| Formula | Space group | Functional | First moment of the normalized phonon density of states [cm-1] |
|---|---|---|---|
| tetragonal ZrSc<sub>2</sub>AgSe<sub>4</sub> | #121 | ML-DFT (r2SCAN) | 141 |
| tetragonal Sr<sub>4</sub>TlO<sub>5</sub> | #87 | ML-DFT (r2SCAN) | 208 |
| Na3VCl6 | C2 | ML-r2SCAN+U | 162 |
| tetragonal Mg<sub>2</sub>K<sub>3</sub>F<sub>7</sub> | #139 | ML-r2SCAN+U | 249 |
| Ba(NO3)I | No. 8 | ML-DFT (r2SCAN) | 405 |
| orthorhombic ZnRa<sub>2</sub>B<sub>6</sub>O<sub>12</sub> | #40 | ML-DFT (r2SCAN) | 575 |
| rhombohedral NiGeF<sub>6</sub> | #148 | ML-DFT (r2SCAN) | 329 |
| monoclinic IrAsTe | #12 | ML-DFT (r2SCAN) | 170 |
| triclinic Ba<sub>2</sub>P<sub>2</sub>O<sub>7</sub> | #1 | ML-DFT (r2SCAN) | 446 |
| orthorhombic NbRb<sub>3</sub>S<sub>4</sub> | #62 | ML-r2SCAN+rVV10 | 159 |
| cubic Ni<sub>2</sub>GeO<sub>4</sub> | #227 | ML-r2SCAN+U | 387 |
| triclinic WPt<sub>2</sub>F<sub>8</sub> | #2 | ML-r2SCAN+U+rVV10 | 277 |
| LuTiO3 | Pnma | ML-r2SCAN+U | 336 |
| Sc2Te5 | I4/m | ML-r2SCAN+rVV10 | 119 |
| triclinic TiCa<sub>2</sub>GeSi<sub>2</sub>O<sub>10</sub> | #2 | ML-DFT (r2SCAN) | 446 |
| Na3HoSi2O7 | No. 193 | ML-DFT (r2SCAN) | 396 |
| monoclinic Al<sub>2</sub>KGeAs | #14 | ML-r2SCAN+rVV10 | 195 |
| orthorhombic Zn<sub>2</sub>BeMg<sub>2</sub>Se<sub>5</sub> | #44 | ML-r2SCAN+rVV10 | 201 |
| RaSr2Ga2O8 | Amm2 | ML-DFT (r2SCAN) | 306 |
| tetragonal Sn<sub>2</sub>K<sub>4</sub>OCl<sub>10</sub> | #139 | ML-r2SCAN+rVV10 | 163 |
| Ca2V2O7 | P-1 | ML-DFT (r2SCAN) | 384 |
| cubic WInRb<sub>2</sub>F<sub>6</sub> | #225 | ML-r2SCAN+U+rVV10 | 173 |
| orthorhombic Sn<sub>7</sub>Zr<sub>3</sub>O<sub>20</sub> | #65 | ML-DFT (r2SCAN) | 376 |
| monoclinic Cr<sub>5</sub>Ge<sub>10</sub>Se<sub>14</sub>S<sub>21</sub> | #5 | ML-r2SCAN+rVV10 | 211 |